Estimated by a model fitted to DFT

* Fd-3m LaPt2(100) on Pm-3m NbRh3(100): ML-estimated r2SCAN+rVV10 work of separation 4.1 J/m²
* orthorhombic PtGe$_{2}$ (110)/rhombohedral Bi$_{4}$Se$_{3}$ (0001): ML-estimated r2SCAN+rVV10 work of separation 0.5 J/m²
* cubic PtSn$_{2}$ (110)/cubic AlAs (110): ML-estimated r2SCAN+rVV10 (remark: this method failed a lab check: work of separation) work of separation 0.86 J/m²
* I-43m Pd16S7(110) on Fd-3m HfMo2(110): ML-estimated r2SCAN+rVV10 work of separation 4.57 J/m²